Machine-learning estimates, not calculations

{"compound": "P-3m1 Co2AlSi2(11-20) on P63/mmc Tb(10-11)", "method": "surrogate r2SCAN+rVV10", "work of separation (WoS) [J m⁻²]": 3.1}
{"compound": "NbPd3(112)/rhombohedral LaAlO3(10-11)", "method": "surrogate r2SCAN+rVV10", "remark": "this method failed a lab check: work of separation", "work of separation (WoS) [J m⁻²]": 1.7}